ML-r²SCAN predicts that Li2MnSiSe4 (No. 121) has an electronic permittivity by r2SCAN of 5.05.